Approximate values from a learned model for known or invented materials.

1. FeZnGaCl4 [P21/m, no. 11]: ML-r2SCAN+rVV10 shifted to the HSE06 gap direct absorption coefficient at 589 nm 0.0 per μm